Crystal, Functional, Remark, Predicted gap without tail states [eV]
"Te-Se-Si-As glass (15 at.% Se, 12 at.% Si and 8 at.% As, balance Te)", ML-HSE06, a learned potential made the glass, 1.48